BaSiB$_{2}$Se$_{6}$ [#1], Ni incorporated on the Ba sublattice
functional: ML-r²SCAN with HSE06 band edges
remark: further charges may be stable
ε(0/−) − E$_{v}$: 1.36 eV

AgAuSnS3 [P21/m], Ag vacancy, in the growth that favours it most
functional: ML-r²SCAN+rVV10 with HSE06 band edges
remark: further charges may be stable
defect formation energy with E$_{F}$ halfway between the VBM and CBM: 0.35 eV

ScPd/ZnO(0001)
functional: ML-DFT-r2SCAN
interfacial energy σ: -3.98 J m-2

BaHgSb [P63/mmc]
functional: ML-r²SCAN+rVV10
elastic shear modulus: 24.8 GPa

Pd$_{3}$PtAg$_{4}$ [#71]
functional: ML-DFT-r2SCAN
ω$_{p}$: 5.34 eV

SrBr2 [P-62m]
functional: ML-r²SCAN and r²SCAN+rVV10
ε(0): 10.4

a-Sc$_{0.6}$Al$_{0.4}$O$_{0.91}$N$_{0.39}$/GaSb heterojunction
functional: ML-r²SCAN with hybrid band edges
remark: a learned potential made the glass; this method failed a lab check
ΔE$_{c}$ (Sc$_{0.6}$Al$_{0.4}$O$_{0.91}$N$_{0.39}$ minus GaSb): 1.95 eV

YSc(BO3)2 [R-3]
functional: ML-DFT-r2SCAN
bulk modulus B: 160 GPa